# Values estimated by a neural network for known or invented materials (not calculations)

We ran ML-r2SCAN on CaUO2(SeO3)2 in P-1 and found that its E$_{form}$ is -2.19 eV/atom.